Estimates, from a fitted model

# ML-estimated bulk modulus [GPa]; ML-estimated atomic volume [Å³/atom]; ML-estimated highest phonon frequency ω_max [cm^-1]; ML-estimated thermal conductivity κ [W/(m K)]
Pr3Co2B7: 150 12.7 830 6.4
Sr2Mn3O8: 130 12.4 660 3.67
Li0.04Y3.96Si3 (space group I-43d): 78 24 340 2.00
Sr0.4Cd0.6F2: 76 14.4 360 1.95
Zn0.8Ag1.2: 100 16.0 180 126
Sm1.9Bi0.1Ir2O7: 200 12.4 670 3.23
Sc0.97Sn0.1Sb1.9: 66 24 220 11.4
HfCu2O4 (space group Fddd): 130 11.3 720 3.80